Estimated by a model fitted to DFT

Q: What does ML-predicted r²SCAN+rVV10 give for a tetragonal PaAs₂(001)/cubic TaN(100) stack?
A: The work of separation (WoS) is 1.45 J/m^2.

Task: estimate the ML-predicted r²SCAN+rVV10 result for a tetragonal TaO₂(110)/monoclinic Pt₃Si(111̄) stack.
Answer: work of separation (WoS) 1.66 J/m^2

Q: What does ML-predicted r²SCAN+rVV10 give for a cubic ScPd₃(100)/perovskite NdScO₃(100) stack (remark: this method failed a lab check: work of separation)?
A: The work of separation (WoS) is 1.82 J/m^2.

Q: What does ML-predicted r²SCAN+rVV10 give for a hexagonal Dy(0001)/cubic YbHg(110) stack?
A: The work of separation (WoS) is 1.92 J/m^2.

Task: estimate the ML-predicted r²SCAN+rVV10 result for a cubic NbO(100)/hexagonal ZrNi₃(101̄0) stack.
Answer: work of separation (WoS) 4.27 J/m^2

Q: What does ML-predicted r²SCAN+rVV10 give for an orthorhombic Pd₂B(110)/tetragonal PbTiO₃(100) stack (remark: this method failed a lab check: work of separation)?
A: The work of separation (WoS) is 1.19 J/m^2.

Q: What does ML-predicted r²SCAN+rVV10 give for a rhombohedral SrSn₂As₂(0001)/monoclinic LuNbO₄(221̄) stack (remark: this method failed a lab check: work of separation)?
A: The work of separation (WoS) is 0.46 J/m^2.

Q: What does ML-predicted r²SCAN+rVV10 give for I4/m Nb5Se4(100) on Fm-3m CeO2(111) (remark: this method failed a lab check: work of separation)?
A: The work of separation (WoS) is 0.81 J/m^2.

Q: What does ML-predicted r²SCAN+rVV10 give for a tetragonal Ir₃Si(001)/trigonal Ag₂F(101̄0) stack?
A: The work of separation (WoS) is 2.07 J/m^2.

Task: estimate the ML-predicted r²SCAN+rVV10 result for Pnma PtSi(011) on P63/mmc La(0001).
Answer: work of separation (WoS) 3.05 J/m^2

Q: What does ML-predicted r²SCAN+rVV10 give for P63/mmc Dy(10-10) on P63/mmc Ti3Al(10-10)?
A: The work of separation (WoS) is 2.86 J/m^2.

Q: What does ML-predicted r²SCAN+rVV10 give for a tetragonal Nb₅Ge₃(110)/tetragonal HfSiS(001) stack?
A: The work of separation (WoS) is 1.95 J/m^2.

Q: What does ML-predicted r²SCAN+rVV10 give for an orthorhombic Cr₃C₂(001)/hexagonal Hf₃Al₃C₅(0001) stack?
A: The work of separation (WoS) is 3.46 J/m^2.

Q: What does ML-predicted r²SCAN+rVV10 give for a cubic RuS₂(100)/cubic Cs₂TeBr₆(100) stack?
A: The work of separation (WoS) is 0.31 J/m^2.

Q: What does ML-predicted r²SCAN+rVV10 give for an orthorhombic PtGe₂(101)/tetragonal NbPd₃(112) stack?
A: The work of separation (WoS) is 2.92 J/m^2.

Task: estimate the ML-predicted r²SCAN+rVV10 result for a rock-salt InTe(111)/cubic ZnS(100) stack (remark: this method failed a lab check: work of separation).
Answer: work of separation (WoS) 0.66 J/m^2

Task: estimate the ML-predicted r²SCAN+rVV10 result for a tetragonal Ta₂Se(001)/orthorhombic BaPd(010) stack.
Answer: work of separation (WoS) 0.78 J/m^2

Task: estimate the ML-predicted r²SCAN+rVV10 result for I4/mcm TiSb2(101) on Fm-3m LaMg3(110).
Answer: work of separation (WoS) 1.83 J/m^2

Task: estimate the ML-predicted r²SCAN+rVV10 result for a fcc Pt(111)/cubic CuBr(110) stack (remark: this method failed a lab check: work of separation).
Answer: work of separation (WoS) 1.22 J/m^2

Q: What does ML-predicted r²SCAN+rVV10 give for Fm-3m Au(110) on I4/m Ba2CaWO6(101) (remark: this method failed a lab check: work of separation)?
A: The work of separation (WoS) is 0.95 J/m^2.

Task: estimate the ML-predicted r²SCAN+rVV10 result for a fcc Ni(100)/chalcopyrite CuInTe₂(110) stack (remark: this method failed a lab check: work of separation).
Answer: work of separation (WoS) 1.98 J/m^2

Task: estimate the ML-predicted r²SCAN+rVV10 result for a B2 VTc(110)/orthorhombic ZnSiN₂(010) stack (remark: this method failed a lab check: work of separation).
Answer: work of separation (WoS) 2.99 J/m^2

Task: estimate the ML-predicted r²SCAN+rVV10 result for a tetragonal WSi₂(001)/orthorhombic GeSe(001) stack (remark: this method failed a lab check: work of separation).
Answer: work of separation (WoS) 0.95 J/m^2

Q: What does ML-predicted r²SCAN+rVV10 give for a cubic TiW(111) [bcc (111)]/cubic PtP₂(100) stack (remark: this method failed a lab check: work of separation)?
A: The work of separation (WoS) is 4.02 J/m^2.

Task: estimate the ML-predicted r²SCAN+rVV10 result for Ima2 Ba2In2O5(100) on Fm-3m PbF2(110).
Answer: work of separation (WoS) 1.47 J/m^2

Task: estimate the ML-predicted r²SCAN+rVV10 result for a SiO₂(001) (P4₁2₁2)/cubic HfO₂(110) stack.
Answer: work of separation (WoS) 2.88 J/m^2

Task: estimate the ML-predicted r²SCAN+rVV10 result for a hexagonal Tc(0001)/rhombohedral NdAlO₃(101̄1) stack (remark: this method failed a lab check: work of separation).
Answer: work of separation (WoS) 1.24 J/m^2

Q: What does ML-predicted r²SCAN+rVV10 give for Pm-3m TbHg(110) on Cmcm TiSi2(010)?
A: The work of separation (WoS) is 2.81 J/m^2.

Q: What does ML-predicted r²SCAN+rVV10 give for a cubic TiW(100) [bcc (100)]/cubic HfO₂(111) stack (remark: this method failed a lab check: work of separation)?
A: The work of separation (WoS) is 2.18 J/m^2.

Task: estimate the ML-predicted r²SCAN+rVV10 result for a tetragonal Ba₂ZrO₄(110)/cubic CsBr(110) stack.
Answer: work of separation (WoS) 0.41 J/m^2

Q: What does ML-predicted r²SCAN+rVV10 give for Cmcm YSi(010) on Pnnm OsP2(010) (remark: this method failed a lab check: work of separation)?
A: The work of separation (WoS) is 2.16 J/m^2.

Q: What does ML-predicted r²SCAN+rVV10 give for a hexagonal Re(0001)/tetragonal KAgO(101) stack (remark: this method failed a lab check: work of separation)?
A: The work of separation (WoS) is 1.55 J/m^2.